a (111)-oriented cubic ordered Mg₀.₅Zn₀.₅Ag₂ surface in F-43m, cubic was studied in an ML model of the study of adsorption in HSE06+D4 (starting from r2SCAN's structures), where its HSE06-D4 Ead of S equals -1.4 eV.
a (121)-oriented orthorhombic palladium zinc arsenide Pd₄ZnAs surface in Pnma, orthorhombic was studied in ML-RPBE, where its adsorption energy of atomic hydrogen at the GGA-RPBE level equals -0.3 eV.
Within ML-DFT-r2SCAN, the (001) surface of MgHf3Hg2Ga18 in Pmm2 is found to have an E_ads(H) from r2SCAN of 0.1 eV.
Within an ML model of the study of adsorption in HSE06+D4 (starting from r2SCAN's structures), the (100) surface of Bi2OSe2 in Cmc21 is found to have an OH adsorption energy (HSE06+D4) of 1.2 eV.
Within an ML model of the study of adsorption in HSE06 (starting from r2SCAN's structures), the (10-11) surface of HfCB in P-6m2 is found to have a HSE06 adsorption energy of O of -1.7 eV.
a (100)-oriented monoclinic rhenium germanide ReGe surface in C2/m, monoclinic was studied in an ML model of the study of adsorption in HSE06+D4 (starting from r2SCAN's structures), where its HSE06-D4 Ead of H equals -0.6 eV.
The (111) surface of orthorhombic Pt₄InSn intermetallic in Amm2, orthorhombic was studied in an ML model of the study of adsorption in HSE06+D4 (starting from r2SCAN's structures), where its CO adsorption energy (HSE06+D4) equals -2.0 eV.
Within ML-BEEF-vdW, on RPBE's structures, a (111)-oriented tetragonal Zn₈TeSe₂S₅ surface in P-42m, tetragonal is found to have a H adsorption energy (BEEF-vdW) of 1.3 eV.